amorphous magnesium yttrium tantalum oxide (Y/(Mg+Y+Ta) = 0.3, Ta/(Mg+Y+Ta) = 0.21); ML-r2SCAN (remark: a learned potential made the glass); estimated band gap including tail states: 3.98 eV
amorphous Sc0.9Lu0.1O1.5 on Si; ML-r2SCAN with hybrid band edges (remark: a learned potential made the glass; this method failed a lab check); conduction band discontinuity (insulator relative to the semiconductor): 1.59 eV
junction between Zn0.25Cd0.5625Mg0.1875Se and InP, (001) orientation, at the in-plane lattice constant of InP; ML-HSE06 + SOC (remark: this method failed a lab check); conduction band offset Ec(second layer) − Ec(first layer): 0.00 eV
tetragonal Lu2Mg6Th2O6S7 (P-4m2), neutral O vacancy (V_O), O-rich regime; ML-r2SCAN; E_form: 7.36 eV
rhombohedral As (arsenic) (R-3m), isolated Sn solute atom; ML-r2SCAN+rVV10; impurity solution energy relative to its pure element: 0.26 eV
tetragonal SrIr2As2 (P4/nmm); ML-r2SCAN; G-modulus: 52 GPa
tetragonal RbNaSe(001) slab (P4/nmm); ML-r2SCAN; valence band maximum below the vacuum level: 3.06 eV
tetragonal Pd6SiAl (P4/mmm); ML-r2SCAN; G-modulus: 55 GPa
orthorhombic Mn2Ag4B4Se7S3 (I212121); ML-r2SCAN; bulk modulus: 65 GPa
triclinic Mn3Zn2In4Ga3O18 (P1); ML-HSE06; clamped-ion dielectric permittivity ε(∞): 4.71
rhombohedral TaMnAl2Ag2Au2 (R-3m); ML-r2SCAN; ωp: 4.26 eV
Mg3Al3NbSi2O14 (P321); ML-r2SCAN; Tr(κL)/3 of the isotopically pure material at 300 K (BTE, r2SCAN functional): 3.6 W/(m K)
Cs8CaCuTe6 (R-3m); ML-r2SCAN+rVV10; formation energy from the elements: -1.18 eV atom⁻¹
Fd-3m Mg2GeO4(110) on Pn-3m Cu2O(110); ML-r2SCAN+rVV10 (remark: this method failed a lab check); work of separation: 1.68 J/m^2
rhombohedral CuCoO2(02-21) slab (R-3m); ML-r2SCAN+U+rVV10; valence band maximum below the vacuum level: 5.14 eV
orthorhombic YNb3C4(151) slab (Cmmm); ML-LDA; E_vac − EF: 3.63 eV
CaTi2TeO8 (C2/m); ML-HSE06; estimated VBM–CBM gap: 3.78 eV
BaYPd2In4 (Amm2); ML-r2SCAN; G-modulus: 25.9 GPa
orthorhombic BaAu2SnSe4 (I222); ML-r2SCAN and r2SCAN+rVV10; clamped-ion dielectric permittivity ε(∞): 7.24
Sc2HfHg3 (Cmcm), (130) surface; ML-r2SCAN; E_vac − EF: 3.85 eV
cubic PbSe(110)/chalcopyrite AgAlTe2(110) junction; ML-r2SCAN+rVV10 (remark: this method failed a lab check); work of separation: 0.71 J/m^2
Fd-3m MgAl2O4(100) on P63/mmc AgAlO2(10-10); ML-r2SCAN+rVV10 with HSE06 band edges; valence band offset Ev(film) − Ev(substrate): -1.95 eV
triclinic Li4Mg2SiTe2 (P-1); ML-r2SCAN; mh*: 0.71 m0
monoclinic Cs2SnTe3(10-1) slab (P21/c); ML-r2SCAN+rVV10; valence band maximum below the vacuum level: 4.11 eV